# Neural-network predictions

Crystal; Symmetry; Method; Electron-phonon resistivity at 300 K [μΩ-cm]
Ca3La2Ni6; R-3m; ML-DFT-PBEsol; 49
K3Au2; P4_2/mnm; ML-DFT-r2SCAN; 47
NbNiGe; Cmcm; ML-DFT-r2SCAN; 46.1
Zr5TiSm6; I-42m; ML-DFT-r2SCAN; 163
Zr5C4O; R-3m; ML-DFT-r2SCAN; 45.1
Y5Ba8; C2/m; ML-DFT-r2SCAN; 156
Ti6Ni2C; P-62m; ML-DFT-r2SCAN; 92
SmFeAs; P-6m2; ML-DFT-r2SCAN; 88